Estimates, from a fitted model

# ML-estimated Debye temperature [kelvins]; ML-estimated maximum zone-centre phonon frequency [cm^-1]; ML-estimated melting point T_m [kelvin]
AgPrGe: 286, 200, 1600
Sr0.2Ba0.8Mn2P2 (#139): 325, 316, 1800
MgSb2S4: 223, 357, 910
TlPdSr: 177, 156, 1100
PPd: 295, 421, 1200
ReNbGe: 317, 292, 2200
SnMnZr2: 301, 236, 1700
C3In: 349, 1793, 1400